Estimated by a model fitted to DFT

With ML-estimated r²SCAN+rVV10, we obtain for the hafnium nitride (100)/trigonal germanium dioxide (10-11) interface (remark: this method failed a lab check: work of separation) a separation work of 3 J/m^2.